Within ML-r²SCAN, Ir$_{2}$Ni in P$\bar{3}$m1, No. 164 is found to have a ρλ product along the best axis of 4.6 ×10⁻¹⁶ Ω m².
Mg$_{5}$CuIn$_{4}$ in P4/mmm, No. 123 was studied in ML-r²SCAN, where its ρλ product along the best axis equals 9 ×10⁻¹⁶ Ω m².
Within ML-r²SCAN, Ca$_{4}$ZnNi$_{3}$ in Pmm2, No. 25 is found to have a ρλ product along the best axis of 14 ×10⁻¹⁶ Ω m².
Ba$_{2}$EuNpS$_{4}$O$_{2}$ in Cm, No. 8 was studied in ML-r2SCAN+U, where its ρλ product along the best axis equals 93 ×10⁻¹⁶ Ω m².
La$_{9}$Mg$_{3}$Rh$_{2}$ in P$\bar{3}$m1, No. 164 was studied in ML-r²SCAN, where its ρλ product along the best axis equals 20 ×10⁻¹⁶ Ω m².
Within ML-r²SCAN, Ca$_{2}$Ti$_{19}$Si$_{14}$C$_{2}$ in C2/m, No. 12 is found to have a ρλ product along the best axis of 15 ×10⁻¹⁶ Ω m².
Within ML-r²SCAN, Cr$_{2}$RuCo$_{9}$ in P4/mmm, No. 123 is found to have a ρλ product along the best axis of 9 ×10⁻¹⁶ Ω m².
Within ML-r2SCAN+rVV10, Ba$_{6}$Ra$_{4}$Pu$_{3}$Np$_{2}$O$_{15}$ in C2/m, No. 12 is found to have a ρλ product along the best axis of 122 ×10⁻¹⁶ Ω m².
La3GdGa6Ni6Au9 in P1 was studied in ML-r²SCAN, where its ρλ product along the best axis equals 15 ×10⁻¹⁶ Ω m².
La$_{6}$Cu$_{2}$Pd$_{3}$Rh in P1, No. 1 was studied in ML-r²SCAN, where its ρλ product along the best axis equals 21 ×10⁻¹⁶ Ω m².
Within ML-r²SCAN, Zr3OsPd in Cmcm is found to have a ρλ product along the best axis of 12 ×10⁻¹⁶ Ω m².
Ca$_{8}$PdAu$_{2}$ in C2/m, No. 12 was studied in ML-r²SCAN, where its ρλ product along the best axis equals 22 ×10⁻¹⁶ Ω m².
Sc$_{3}$Zn$_{4}$Si$_{2}$ in P$\bar{6}$2m, No. 189 was studied in ML-r²SCAN, where its ρλ product along the best axis equals 21 ×10⁻¹⁶ Ω m².
Ca$_{2}$MgFeCo$_{2}$As$_{4}$ in Pmmm, No. 47 was studied in ML-r²SCAN, where its ρλ product along the best axis equals 30 ×10⁻¹⁶ Ω m².
Within ML-r²SCAN, Sr$_{2}$Cu$_{3}$As$_{4}$ in P$\bar{4}$m2, No. 115 is found to have a ρλ product along the best axis of 24 ×10⁻¹⁶ Ω m².
Ca4Ag2Sc in R-3m was studied in ML-r²SCAN, where its ρλ product along the best axis equals 23 ×10⁻¹⁶ Ω m².